These calculated values have been blurred a little, so none is exact

approximate HSE06 gives the Ca_Hf-Cu_i complex in monoclinic HfO2 in P21/c a fixed-charge binding energy (q = 0) of 1.04 eV.
approximate HSE06 gives C in place of one Al atom next to substitutional F on the O sublattice in α-Al2O3 in R-3c (remark: C_Al–F_O can rearrange into a lower defect) a binding energy associated with C_Al(+2) + F_O(+1) → C_Al–F_O(+3) of 0.33 eV.
approximate HSE06 gives Ge on In's site next to Hf on In's site in bixbyite In2O3 in Ia-3 a binding energy for all-neutral constituents of -0.08 eV.
approximate HSE06 predicts that the F_O-N_O pair in monoclinic ZrO2 has a charge-conserving binding energy for F_O(+1) + N_O(-1) → F_O–N_O(0) of 0.26 eV.
approximate HSE06 gives Ge on Si's site next to interstitial Cu in quartz (SiO2) in P3221 (remark: the host may rearrange around Ge_Si–Cu_i(-1); the host may rearrange around Cu_i(-1)) a binding energy evaluated at the conduction band's bottom of 0.95 eV.
approximate HSE06 predicts that substitutional Cl on the O sublattice next to a H_i interstitial in cuprite Cu2O (remark: the host may rearrange around Cl_O(-1)) has a binding energy (attraction positive) for Cl_O(-1) + H_i(0) → Cl_O–H_i(-1) of 1.46 eV.
approximate HSE06 predicts that a Ge_Al substitution next to Si replacing an Al atom in wurtzite AlN in P63mc has a defect-pair binding energy for Ge_Al(-1) + Si_Al(+1) → Ge_Al–Si_Al(0) of 0.2 eV.
approximate HSE06 gives In in place of one Ga atom paired with a Si atom occupying a Ga site in wurtzite GaN a binding energy at E_F = the valence band's top of 0.22 eV.
approximate HSE06 gives F on C's site next to P on C's site in 4H-SiC a reaction energy gain for F_C(-1) + P_C(+1) → F_C–P_C(0) of 1.19 eV.
approximate HSE06 gives substitutional gold on the silicon sublattice next to interstitial fluorine in diamond cubic Si in Fd-3m a neutral complex dissociation energy of 0.78 eV.
approximate HSE06 gives the Ti_Ga substitutional defect paired with Zn occupying one Ga site at nearest-neighbour distance in β-Ga2O3 in C2/m a charge-neutral pair binding energy of 3.42 eV.
approximate HSE06 predicts that Ca on La's site next to a vacancy of La in rhombohedral LaAlO3 in R-3c (remark: the host may rearrange around Ca_La–v_La(0)) has a neutral complex dissociation energy of 1.56 eV.
approximate HSE06 gives S on As's site next to S on As's site in zinc-blende GaAs (remark: the host may rearrange around S_As–S_As(0)) a E_B (neutral) of 0.12 eV.
approximate HSE06 gives a complex of silicon substituting for yttrium and silicon on the yttrium site in bixbyite Y2O3 (remark: the host may rearrange around Si_Y–Si_Y(-2); some electrons of Si_Y(-2) may be the host's own) a binding energy (positive if they attract) (Fermi level at the conduction band's bottom) of 0.35 eV.
approximate HSE06 predicts that a complex of substitutional W on the Hf sublattice and an Y_Hf substitution in HfZrO4 in Pc (an ordered alloy) has a binding energy of the complex formed via W_Hf(-1) + Y_Hf(-1) → W_Hf–Y_Hf(-2) of 0.15 eV.